Estimates, from a fitted model

# ML-estimated heat conductivity [W m⁻¹ K⁻¹]; ML-estimated bulk modulus [GPa]
LaPd4As2, 7.9 123
Fe4P2O3, 4.62 157
Cd0.02Zn0.98Te, 8.2 49.8
Li1.84Na0.16ZrTeO6, 3.58 126
Ca0.42Sr0.58F2, 4.08 72
Nd0.005Ba1.995Nb2O7, 1.21 96
ZrSe2N4, 4.20 26.9
Er2Nd2K2Se4O3, 1.57 55
Ca2Ge2S5, 1.78 43.5
AsAg2I3O11, 0.62 38.1
TaGd3O7, 1.22 142
Zn8SrSe8S, 1.78 60
V2S, 7.1 155
Ho2Zr2O7, 1.92 169
TiSe0.2O1.8 [Fm-3m], 2.99 159
Fe0.62NaO4Ti1.38, 2.41 126
Fe2Si3, 10.6 177
Rh5Te5Br [#31], 6.2 82
Li0.83Ag0.17InSe2, 2.19 36.0
GeTe3Sb, 0.69 35.5
CeTeSbSe2, 0.58 47.3
AsAgGe2P2Se8, 1.00 28.2
AgCaCl3, 0.69 29.5
CdSnSb2, 3.41 47.9
BeSrSO, 4.46 77
Li0.91Ag0.09InSe2, 2.53 34.8
Cu3TaS3.8Se0.2, 3.20 44.9
W3Tl2Se12, 1.00 21.2
Ti2La2S7, 0.69 70
Hg3Si2Se6, 0.64 32.0
Sc0.53Yb1.47Si2O7, 3.88 156
MnSbS3, 1.47 35.9